A fitted model's guesses for materials that may not exist (not first-principles results)

ML-DFT (r2SCAN) run on ZrCrLiS4 in P21/c, monoclinic (remark: without LO-TO splitting) finished: highest zone-center phonon = 387 cm-1
ML-DFT (r2SCAN) run on CoNi3 in Pmmn (remark: without LO-TO splitting) finished: highest zone-center phonon = 287 cm-1
ML-DFT (r2SCAN) run on RuPdZnIn in F-43m (remark: without LO-TO splitting) finished: highest zone-center phonon = 209 cm-1
ML-hybrid DFT (HSE06) run on Cu2ZnGeS4 in I-42m (remark: without LO-TO splitting) finished: highest zone-center phonon = 393 cm-1